Task: estimate the ML-r2SCAN+rVV10 result for the CuI (112̄0) [P6₃mc]/MgPbN₂ (010) [Pna2₁] interface (remark: this method failed a lab check).
Answer: work of separation 1.00 J/m^2

Q: What does ML-r2SCAN+rVV10 give for Fm-3m Pt(111) on Pa-3 MgTe2(110) (remark: this method failed a lab check)?
A: The work of separation is 2.05 J/m^2.

Q: What does ML-r2SCAN+rVV10 give for the Mg₃P₂ (100) [Ia3̄]/HfSe₃ (001) [P2₁/m] interface (remark: this method failed a lab check)?
A: The work of separation is 0.45 J/m^2.

Task: estimate the ML-r2SCAN+rVV10 result for the LaBi (100) [Fm3̄m]/InTaO₄ (110) [P2/c] interface (remark: this method failed a lab check).
Answer: work of separation 1.16 J/m^2